# Learned estimates of DFT results for possibly hypothetical materials

When amorphous Hf0.53Si0.39Sr0.08O1.92 is calculated with ML-r2SCAN with HSE06's shift (remark: a learned potential made the glass; this method failed a lab check), the estimated Tauc optical gap is 5.89 eV.
We ran ML-r2SCAN with HSE06's shift on amorphous Si69Ca31 oxynitride with 26% N (remark: a learned potential made the glass; this method failed a lab check) and found that its estimated Tauc optical gap is 5.52 eV.
When amorphous Hf0.52Nb0.48O2.24 is calculated with ML-r2SCAN with HSE06's shift (remark: a learned potential made the glass; this method failed a lab check), the estimated Tauc optical gap is 4.30 eV.
We ran ML-r2SCAN with HSE06's shift on amorphous Si74Ca26 oxynitride with 18% N (remark: a learned potential made the glass; this method failed a lab check) and found that its estimated Tauc optical gap is 5.78 eV.
We ran ML-r2SCAN with HSE06's shift on a-SiO2-La2O3 (molar ratio 81.7:18.3) (remark: a learned potential made the glass; this method failed a lab check) and found that its estimated Tauc optical gap is 6.53 eV.
We ran ML-r2SCAN with HSE06's shift on amorphous Ti0.76Nb0.14Bi0.1Ox (remark: a learned potential made the glass; this method failed a lab check) and found that its estimated Tauc optical gap is 3.88 eV.
We ran ML-r2SCAN with HSE06's shift on amorphous Al45Si32Ta23 oxide (remark: a learned potential made the glass; this method failed a lab check) and found that its estimated Tauc optical gap is 5.14 eV.
We ran ML-r2SCAN with HSE06's shift on amorphous S0.43Te0.31W0.18Sb0.08 (remark: a learned potential made the glass; this method failed a lab check) and found that its estimated Tauc optical gap is 1.10 eV.
When amorphous silicon zirconium hafnium oxynitride (Si0.78Zr0.18Hf0.04O1.333N0.444) is calculated with ML-r2SCAN with HSE06's shift (remark: a learned potential made the glass; this method failed a lab check), the estimated Tauc optical gap is 4.26 eV.
When amorphous Ti0.74Al0.26O1.87 is calculated with ML-r2SCAN with HSE06's shift (remark: a learned potential made the glass; this method failed a lab check), the estimated Tauc optical gap is 4.08 eV.
When amorphous HfZrSiOx (Hf:Zr:Si = 87:7:6) is calculated with ML-r2SCAN with HSE06's shift (remark: a learned potential made the glass; this method failed a lab check), the estimated Tauc optical gap is 5.46 eV.
We ran ML-r2SCAN with HSE06's shift on amorphous hafnium magnesium strontium oxynitride (Hf0.7Mg0.16Sr0.14O1.551N0.099) (remark: a learned potential made the glass; this method failed a lab check) and found that its estimated Tauc optical gap is 4.67 eV.
When amorphous Al0.34La0.3Y0.21Hf0.15O1.57 is calculated with ML-r2SCAN with HSE06's shift (remark: a learned potential made the glass; this method failed a lab check), the estimated Tauc optical gap is 5.64 eV.
When amorphous Zr oxynitride with 35% N is calculated with ML-r2SCAN with HSE06's shift (remark: a learned potential made the glass; this method failed a lab check), the estimated Tauc optical gap is 3.23 eV.
We ran ML-r2SCAN with HSE06's shift on amorphous Sb87Zr13 oxide (remark: a learned potential made the glass; this method failed a lab check) and found that its estimated Tauc optical gap is 3.23 eV.
When amorphous Te0.58Sb0.17Y0.13Se0.12 is calculated with ML-r2SCAN with HSE06's shift (remark: a learned potential made the glass; this method failed a lab check), the estimated Tauc optical gap is 0.85 eV.
When amorphous zirconium calcium oxynitride (Zr0.81Ca0.19O0.69N0.747) is calculated with ML-r2SCAN with HSE06's shift (remark: a learned potential made the glass; this method failed a lab check), the estimated Tauc optical gap is 2.99 eV.
When amorphous Cu56B29P15 oxide is calculated with ML-r2SCAN with HSE06's shift (remark: a learned potential made the glass; this method failed a lab check), the estimated Tauc optical gap is 4.15 eV.
We ran ML-r2SCAN with HSE06's shift on amorphous Se0.33Si0.32Te0.24Ge0.11 (remark: a learned potential made the glass; this method failed a lab check) and found that its estimated Tauc optical gap is 1.47 eV.
We ran ML-r2SCAN with HSE06's shift on amorphous Si0.9Ca0.1Ox (remark: a learned potential made the glass; this method failed a lab check) and found that its estimated Tauc optical gap is 7.20 eV.
We ran ML-r2SCAN with HSE06's shift on amorphous Si0.67Ca0.17Zr0.11B0.05O1.81 (remark: a learned potential made the glass; this method failed a lab check) and found that its estimated Tauc optical gap is 6.02 eV.
When amorphous Se0.47Lu0.39Si0.14 is calculated with ML-r2SCAN with HSE06's shift (remark: a learned potential made the glass; this method failed a lab check), the estimated Tauc optical gap is 2.29 eV.
When amorphous hafnium aluminum oxynitride (Hf0.91Al0.09O0.957N0.665) is calculated with ML-r2SCAN with HSE06's shift (remark: a learned potential made the glass; this method failed a lab check), the estimated Tauc optical gap is 3.45 eV.
We ran ML-r2SCAN with HSE06's shift on amorphous magnesium silicon oxynitride (Mg0.62Si0.38O1.004N0.251) (remark: a learned potential made the glass; this method failed a lab check) and found that its estimated Tauc optical gap is 4.78 eV.